Task: estimate the ML-r²SCAN+rVV10 result for amorphous Nb47Ti44Sn9 oxide (remark: a learned potential made the glass).
Answer: gravimetric density 4.42 g/cm3

Q: What does ML-DFT (r2SCAN) give for monoclinic K₃HgF₇ in Cm, no. 8?
A: The rigidity modulus is 11.0 GPa.